entry: Ag2FeHoO4 [P-3m1] | ML-estimated band gap energy | 2.5 eV